These calculated values have been blurred a little, so none is exact

approximate DFT (r2SCAN) run on SrTiO3 (I4/mcm), migration of the Li interstitial, tetragonal, 1+ charge state finished: migration barrier (in all three dimensions) = 0.02 eV
approximate hybrid DFT (HSE06) run on monoclinic HfO2 (P2_1/c), La-S pair (La_Hf–S_O) (remark: La_Hf–S_O(+5) may not be converged; the host may rearrange around La_Hf–S_O(+3); the host may rearrange around La_Hf–S_O(+5); a level of La_Hf–S_O may be missing) finished: transition level above valence band (+5/+3) = 1.38 eV
approximate hybrid DFT (HSE06) run on cubic Sc2O3 (Ia-3), N-Si pair (N_O–Si_Sc) finished: binding energy (positive if they attract) (N_O(+4) + Si_Sc(+1) → N_O–Si_Sc(+5)) = 1 eV
approximate hybrid DFT (HSE06) run on rhombohedral LaAlO3 (R-3c), N-Sr pair (N_O–Sr_La) finished: binding energy (positive if they attract) (N_O(+3) + Sr_La(-1) → N_O–Sr_La(+2)) = 0.73 eV
approximate hybrid DFT (HSE06) run on alpha-quartz GeO2, P-H pair (P_Ge–H_i) (remark: the host may rearrange around P_Ge–H_i(0)) finished: binding energy (positive if they attract) (between neutral defects) = 2.09 eV
approximate hybrid DFT (HSE06) run on A-type La2O3, Y-vacancy pair (Y_La–V_O) finished: transition level below conduction band (0/-2) = 0.24 eV
approximate hybrid DFT (HSE06) run on HfSiO4 (I4_1/amd), B-N pair (B_Si–N_O) (remark: B_Si–N_O(+4) has rearranged away from the named sites; N_O(+5) may not be converged; the host may rearrange around N_O(+5)) finished: binding energy (positive if they attract) (Fermi level at the valence band's top) = 2.62 eV
approximate hybrid DFT (HSE06) run on alpha-Al2O3 (R-3c), C on Al's site next to Ge on Al's site finished: transition level above valence band (+1/0) = 4.91 eV